{"compound": "Sr2Sc2Se5", "space_group": "Ima2, no. 46", "system": "(0 1 0) slab, from the bulk band edges", "method": "ML-HSE06", "VBM depth below vacuum [eV]": 5.89}
{"compound": "La2MoSiO8", "space_group": "P21/c, no. 14", "system": "(0 1 0) slab, from the bulk band edges", "method": "ML-r2SCAN", "VBM depth below vacuum [eV]": 7.09}
{"compound": "Ga2O3", "space_group": "P-3m1, no. 164", "system": "(01-11) slab, from the bulk band edges", "method": "ML-HSE06", "VBM depth below vacuum [eV]": 8.71}
{"compound": "CaPdO3", "space_group": "R-3, no. 148", "system": "(01-12) slab, from the bulk band edges", "method": "ML-HSE06", "VBM depth below vacuum [eV]": 6.01}
{"compound": "Rb2CdH4", "space_group": "Pnma", "system": "(001) surface, from the bulk band edges", "method": "ML-r2SCAN", "VBM depth below vacuum [eV]": 4.46}
{"compound": "LaZn2NbN4", "space_group": "Pmn21, no. 31", "system": "(0 1 0) slab, from the bulk band edges", "method": "ML-HSE06", "VBM depth below vacuum [eV]": 5.68}
{"compound": "Cs2ZrAs2", "space_group": "Ibam, no. 72", "system": "(0 1 0) slab, from the bulk band edges", "method": "ML-HSE06", "VBM depth below vacuum [eV]": 2.35}
{"compound": "Sr2Bi2O2Se3", "space_group": "C2/m, no. 12", "system": "(0 1 0) slab, from the bulk band edges", "method": "ML-r2SCAN", "VBM depth below vacuum [eV]": 4.75}
{"compound": "Zr2SiO6", "space_group": "P42/mnm", "system": "(110) surface, from the bulk band edges", "method": "ML-r2SCAN", "VBM depth below vacuum [eV]": 7.51}
{"compound": "BeInAlSiP4", "space_group": "I-4, no. 82", "system": "(1 0 2) slab, from the bulk band edges", "method": "ML-HSE06", "VBM depth below vacuum [eV]": 5.93}
{"compound": "Na2CuO2", "space_group": "C2/m, no. 12", "system": "(1 1 -1) slab, from the bulk band edges", "method": "ML-HSE06", "VBM depth below vacuum [eV]": 3.86}
{"compound": "MoO2F2", "space_group": "P-3", "system": "(10-12) surface, from the bulk band edges", "method": "ML-r2SCAN", "VBM depth below vacuum [eV]": 9.50}
{"compound": "Na2CN2", "space_group": "C2/m, no. 12", "system": "(0 0 1) slab, from the bulk band edges", "method": "ML-r2SCAN", "VBM depth below vacuum [eV]": 3.42}
{"compound": "K2AsSe2", "space_group": "C2/m, no. 12", "system": "(1 0 0) slab, from the bulk band edges", "method": "ML-r2SCAN+rVV10", "VBM depth below vacuum [eV]": 3.66}
{"compound": "KCu(SeO4)F", "space_group": "C2/c", "system": "(100) surface, from the bulk band edges", "method": "ML-r2SCAN", "VBM depth below vacuum [eV]": 6.93}
{"compound": "Fe2W2O9", "space_group": "P21/m", "system": "(30-1) surface, from the bulk band edges", "method": "ML-r2SCAN", "VBM depth below vacuum [eV]": 7.96}
{"compound": "GdPSeS3", "space_group": "P21/m, no. 11", "system": "(0 0 1) slab, from the bulk band edges", "method": "ML-HSE06", "VBM depth below vacuum [eV]": 6.78}
{"compound": "NaBiF4", "space_group": "I41/amd, no. 141", "system": "(1 1 0) slab, from the bulk band edges", "method": "ML-HSE06", "VBM depth below vacuum [eV]": 8.24}
{"compound": "NiBiO2I", "space_group": "Cmcm, no. 63", "system": "(2 2 1) slab, from the bulk band edges", "method": "ML-HSE06", "VBM depth below vacuum [eV]": 6.33}
{"compound": "Sm7VO4Se8", "space_group": "Pbam, no. 55", "system": "(0 4 1) slab, from the bulk band edges", "method": "ML-r2SCAN", "remark": "4f levels left out", "VBM depth below vacuum [eV]": 4.91}
{"compound": "CoSc7Cl12", "space_group": "R-3, no. 148", "system": "(01-15) slab, from the bulk band edges", "method": "ML-HSE06", "VBM depth below vacuum [eV]": 4.06}
{"compound": "SrSe", "space_group": "Fm-3m, no. 225", "system": "(1 0 0) slab, from the bulk band edges", "method": "ML-r2SCAN+rVV10", "VBM depth below vacuum [eV]": 4.82}
{"compound": "Ca4GeTiS8", "space_group": "Pmc21, no. 26", "system": "(1 1 0) slab, from the bulk band edges", "method": "ML-HSE06", "VBM depth below vacuum [eV]": 6.72}
{"compound": "LiRa4Sb3O12", "space_group": "Im-3m", "system": "(321) surface, from the bulk band edges", "method": "ML-HSE06", "VBM depth below vacuum [eV]": 5.76}